Estimated by a model fitted to DFT

monoclinic HfO2, Si_Hf-Ni_i pair | estimated HSE06 (remark: shallow levels aren't counted) | +3/+2 ionization level above the VBM 1.23 eV
wurtzite GaN, nearest-neighbour pair of a vacancy on the N sublattice and one Co atom in an interstitial position | ML-HSE06 (remark: shallow levels aren't counted) | transition level above valence band (+1/0) 2.63 eV